formula & theory & remark & predicted optical gap E_opt from Tauc extrapolation [eV] \\
\hline
a-Al₂₂P₅.₁Ta₄.₇La₄.₃O₆₃.₉ & ML-r²SCAN with HSE06's shift & a learned potential made the glass; this method failed a lab check & 5.6 \\
amorphous Al38Ge38Hf24 oxide & ML-r²SCAN with HSE06's shift & a learned potential made the glass; this method failed a lab check & 5.0 \\
amorphous Si81B12Ba7 oxide & ML-r²SCAN with HSE06's shift & a learned potential made the glass; this method failed a lab check & 7.1 \\
a-Ti₂₁.₇Pb₉Bi₆.₇O₆₂.₅ & ML-r²SCAN with HSE06's shift & a learned potential made the glass; this method failed a lab check & 3.6 \\
amorphous As9S91 & ML-r²SCAN with HSE06's shift & a learned potential made the glass; this method failed a lab check & 2.4 \\
amorphous germanium-tellurium-selenium (21 at.% Ge, 67 at.% Te and 12 at.% Se) & ML-r²SCAN with HSE06's shift & a learned potential made the glass; this method failed a lab check & 0.7 \\
amorphous Al60W40 oxide & ML-r²SCAN with HSE06's shift & a learned potential made the glass; this method failed a lab check & 4.3 \\
amorphous Ga61Al26La9B4 oxynitride with 45% N & ML-r²SCAN with HSE06's shift & a learned potential made the glass; this method failed a lab check & 3.4 \\
amorphous As17Se60Te23 & ML-r²SCAN with HSE06's shift & a learned potential made the glass; this method failed a lab check & 1.0 \\
amorphous antimony-carbon-tellurium-selenium (15 at.% Sb, 17 at.% C, 24 at.% Te and 44 at.% Se) & ML-r²SCAN with HSE06's shift & a learned potential made the glass; this method failed a lab check & 1.2 \\
amorphous Ta67La17Si16 oxynitride with 24% N & ML-r²SCAN with HSE06's shift & a learned potential made the glass; this method failed a lab check & 3.8 \\
amorphous W41K32Fe27 oxynitride with 7% N & ML-r²SCAN with HSE06's shift & a learned potential made the glass; this method failed a lab check & 4.0 \\
amorphous Ge17In10Te65S8 & ML-r²SCAN with HSE06's shift & a learned potential made the glass; this method failed a lab check & 0.7 \\
amorphous Sb33Se38Te29 & ML-r²SCAN with HSE06's shift & a learned potential made the glass; this method failed a lab check & 0.9 \\
a-Si₂₉.₁Al₅.₁O₆₅.₈ & ML-r²SCAN with HSE06's shift & a learned potential made the glass; this method failed a lab check & 7.2 \\
amorphous germanium-arsenic-selenium (6 at.% Ge, 22 at.% As and 72 at.% Se) & ML-r²SCAN with HSE06's shift & a learned potential made the glass; this method failed a lab check & 1.6 \\